Properties predicted by machine learning for known or invented materials (not simulated directly):

Formula & Symmetry & Theory & Im ε_inter at ħω = 5 eV \\
\hline
MgAg2Pd4Ru & Cm & ML-r²SCAN & 4.9 \\
PdBi2La4S & Pmm2 & ML-r2SCAN+rVV10 & 8.4 \\